Estimated by a model fitted to DFT

Within ML-predicted r2SCAN+rVV10, the orthorhombic CoB(001)/trigonal Li2ZrF6(10-10) interface (remark: this method failed a lab check: work of separation) is found to have an interfacial work of separation of 0.6 J/m^2.
Within ML-predicted r2SCAN+rVV10, the hexagonal SrAg5(10-10)/NaCl-type NdSb(100) interface is found to have an interfacial work of separation of 1.2 J/m^2.
P63/mmc Hf(0001) on Pm-3m ZrRu(111) was studied in ML-predicted r2SCAN+rVV10, where its interfacial work of separation equals 4.7 J/m^2.
Within ML-predicted r2SCAN+rVV10, F-43m NiMnSb(100) on P63/mmc Co(0001) is found to have an interfacial work of separation of 3.6 J/m^2.
Within ML-predicted r2SCAN+rVV10, Pm-3m TiRu(100) on R-3m AgInO2(01-12) (remark: this method failed a lab check: work of separation) is found to have an interfacial work of separation of 3.1 J/m^2.
I41/amd Sn(100) on Imma Ca3GeO(110) was studied in ML-predicted r2SCAN+rVV10 (remark: this method failed a lab check: work of separation), where its interfacial work of separation equals 1.4 J/m^2.
Within ML-predicted r2SCAN+rVV10, Pm-3m HoMg(100) on F-43m YNiBi(110) (remark: this method failed a lab check: work of separation) is found to have an interfacial work of separation of 2.1 J/m^2.
the orthorhombic Ag3Sn(001)/orthorhombic Pd3S(111) interface was studied in ML-predicted r2SCAN+rVV10, where its interfacial work of separation equals 2.4 J/m^2.
Within ML-predicted r2SCAN+rVV10, the cubic AuZn(110)/cubic KZnF3(110) interface (remark: this method failed a lab check: work of separation) is found to have an interfacial work of separation of 0.8 J/m^2.
Within ML-predicted r2SCAN+rVV10, the orthorhombic RuSb2(010)/orthorhombic Ba2ZnAs2(110) interface is found to have an interfacial work of separation of 0.7 J/m^2.
the hexagonal C(0001)/cubic HfO2(111) interface was studied in ML-predicted r2SCAN+rVV10 (remark: this method failed a lab check: work of separation), where its interfacial work of separation equals 0.4 J/m^2.
the hexagonal Ru2B3(10-11)/trigonal Ta2C(10-10) interface was studied in ML-predicted r2SCAN+rVV10, where its interfacial work of separation equals 6.1 J/m^2.
R-3m PtCoO2(01-12) on P4/mbm Mo3B2(201) was studied in ML-predicted r2SCAN+rVV10, where its interfacial work of separation equals 3.4 J/m^2.
the cubic VH2(110)/cubic BN(110) interface was studied in ML-predicted r2SCAN+rVV10 (remark: this method failed a lab check: work of separation), where its interfacial work of separation equals 1.7 J/m^2.
the ζ-Fe2N-type W2C(010)/rutile-type IrO2(101) interface was studied in ML-predicted r2SCAN+rVV10, where its interfacial work of separation equals 4.4 J/m^2.
the α-Tl(10-11)/cubic PrH2(111) interface was studied in ML-predicted r2SCAN+rVV10, where its interfacial work of separation equals 1 J/m^2.
the trigonal PtS2(0001)/cubic GaSb(110) interface was studied in ML-predicted r2SCAN+rVV10, where its interfacial work of separation equals 0.3 J/m^2.
the tetragonal TiAl3(001)/hexagonal TaS2(0001) interface was studied in ML-predicted r2SCAN+rVV10, where its interfacial work of separation equals 2.1 J/m^2.
the MAX-phase Ti2GaN(0001)/CaCu5-type ThIr5(0001) interface was studied in ML-predicted r2SCAN+rVV10, where its interfacial work of separation equals 6.7 J/m^2.
the antifluorite Ir2P(110)/full-Heusler Co2FeAl(110) interface was studied in ML-predicted r2SCAN+rVV10, where its interfacial work of separation equals 4.9 J/m^2.
Within ML-predicted r2SCAN+rVV10, Ti-terminated CaTiO3(010) with a Cr(110) overlayer (remark: this method failed a lab check: a work of adhesion's change between two substrates) is found to have an interfacial work of separation of 2.2 J/m^2.
Within ML-predicted r2SCAN+rVV10, Pm-3n Mo3Ga(100) on R-3m PtCoO2(11-20) is found to have an interfacial work of separation of 3.3 J/m^2.
SrSnO3(001) with a Mo(110) overlayer was studied in ML-predicted r2SCAN+rVV10 (remark: this method failed a lab check: a work of adhesion's change between two substrates), where its interfacial work of separation equals 3.4 J/m^2.
ScPO4(100) with a Ti(0001) overlayer was studied in ML-predicted r2SCAN+rVV10 (remark: this method failed a lab check: a work of adhesion's change between two substrates), where its interfacial work of separation equals 1.5 J/m^2.
the hexagonal MoS2(0001)/rosiaite-type PbSb2O6(11-20) interface was studied in ML-predicted r2SCAN+rVV10, where its interfacial work of separation equals 0.3 J/m^2.
Within ML-predicted r2SCAN+rVV10, Pbcn W2C(010) on I-42d CuGaS2(103) (remark: this method failed a lab check: work of separation) is found to have an interfacial work of separation of 2.6 J/m^2.
the orthorhombic CaTi2O4(010)/CrB-type NiB(010) interface was studied in ML-predicted r2SCAN+rVV10, where its interfacial work of separation equals 2.2 J/m^2.
Within ML-predicted r2SCAN+rVV10, the tetragonal Sr3Ti2O7(001)/tetragonal GeO2(100) interface is found to have an interfacial work of separation of 0.6 J/m^2.
Within ML-predicted r2SCAN+rVV10, the tetragonal MoSi2(001)/hexagonal SrAgP(0001) interface (remark: this method failed a lab check: work of separation) is found to have an interfacial work of separation of 1.6 J/m^2.
the bct In(110)/cubic SrPd2(111) interface was studied in ML-predicted r2SCAN+rVV10, where its interfacial work of separation equals 2.1 J/m^2.
Within ML-predicted r2SCAN+rVV10, the hexagonal Re(10-11)/cubic BaTe(100) interface (remark: this method failed a lab check: work of separation) is found to have an interfacial work of separation of 1.4 J/m^2.
Within ML-predicted r2SCAN+rVV10, the orthorhombic Ni3B(010)/rhombohedral ZnGeO3(0001) interface (remark: this method failed a lab check: work of separation) is found to have an interfacial work of separation of 2.4 J/m^2.